| compound | space group | case | method | result |
|---|---|---|---|---|
| Ca-Ga compound Ca2Ga3 | Cmce | (010) surface plane | ML-DFT-r2SCAN | adsorption energy of OH calculated with the r²SCAN functional -1.79 eV |
| Ac-Be-Cu-Rh compound Ac2Be6Cu9Rh3 | C2/c | (301) surface plane | ML-DFT-r2SCAN | adsorption energy of OOH calculated with the r²SCAN functional 1.73 eV |
| MnAl7Fe2Co2Pt2 | P3m1 | (11-20) surface | ML-RPBE | RPBE adsorption energy of CO -1.59 eV |
| tungsten rhenium silicide W7ReSi4 | C2 | (11-1) surface plane | ML-RPBE | ΔE_H (RPBE) -0.73 eV |
| Mg3Zr2ScCu6Pd6 | Cmce | (010) surface plane | ML-RPBE | ΔE_H (RPBE) -0.22 eV |
| La-Mg-Rh-Ga compound La2MgRh3Ga4 | P-4m2 | (201) surface plane | an ML model of the study of adsorption in HSE06+D4 (starting from r²SCAN's structures) | H* adsorption energy ΔE_ads (hybrid DFT, HSE06+D4) -0.70 eV |
| calcium scandium platinum germanide Ca2ScPt3Ge4 | P-4m2 | (001) surface plane | ML-RPBE | ΔE_Cl (RPBE) -1.91 eV |
| Sr-Pt compound SrPt | R-3m | (0001) surface plane | an ML model of the study of adsorption in HSE06+D4 (starting from r²SCAN's structures) | ΔE_ads(CO) at the HSE06-D4 level -0.80 eV |
| manganese nickel germanide MnNi6Ge | Fm-3m | (110) surface plane | ML-DFT-r2SCAN | meta-GGA (r2SCAN) adsorption energy for *H -0.78 eV |
| Zn6Se | Pnma | (120) surface | ML-DFT-r2SCAN | adsorption energy of NH3 calculated with the r²SCAN functional -0.63 eV |
| nickel phosphide Ni4P3 | P4/mmm | (111) surface plane | an ML model of the study of adsorption in HSE06+D4 (starting from r²SCAN's structures) | H* adsorption energy ΔE_ads (hybrid DFT, HSE06+D4) -0.35 eV |
| PtAsS | Pnma | (011) surface | ML-RPBE | ΔE_N (RPBE) 1.71 eV |
| scandium palladium germanide Sc2PdGe | P21/m | (100) surface plane | an ML model of the study of adsorption in HSE06 (starting from r²SCAN's structures) | NH3 adsorption energy (HSE06) -0.99 eV |
| Th-Pt compound ThPt3 | P63/mmc | (10-12) surface plane | ML-RPBE | ΔE_O (RPBE) -0.32 eV |
| gadolinium nickel germanide GdNi2Ge2 | I4/mmm | (101) surface plane | an ML model of the study of adsorption in HSE06 (starting from r²SCAN's structures) | hybrid-DFT (HSE06) adsorption energy for *H -0.46 eV |
| nickel copper nitride Ni3CuN | Cmcm | (112) surface plane | ML-BEEF-vdW, on RPBE's structures | H adsorption energy (BEEF-vdW) -0.54 eV |
| palladium cadmium selenide Pd5CdSe | P4/mmm | (001) surface plane | ML-RPBE | RPBE adsorption energy of NH 0.86 eV |
| FeNi5 | C2/m | (11-2) surface | ML-RPBE | ΔE_H (RPBE) -0.42 eV |
| Cu-Au-Zn compound CuAu3Zn8 | Fmmm | (101) surface plane | ML-RPBE | RPBE adsorption energy of OH -0.07 eV |
| TiAg2GaGe2 | R3m | (10-11) surface | an ML model of the study of adsorption in HSE06+D4 (starting from r²SCAN+rVV10's structures) | S* adsorption energy ΔE_ads (hybrid DFT, HSE06+D4) -1.48 eV |
| Ba3Si6Pd5S15 | P41212 | (100) surface plane | ML-DFT-r2SCAN | meta-GGA (r2SCAN) adsorption energy for *F -0.77 eV |
| titanium nickel germanide Ti2Ni2Ge | P42/mnm | (101) surface plane | ML-RPBE | ΔE_H (RPBE) -0.76 eV |
| K3SbS4 | Pmn21 | (122) surface plane | ML-RPBE | ΔE_H (RPBE) 0.54 eV |
| V-Mn-Fe compound V8Mn2Fe | C2/m | (30-2) surface plane | ML-DFT-r2SCAN | meta-GGA (r2SCAN) adsorption energy for *H -1.06 eV |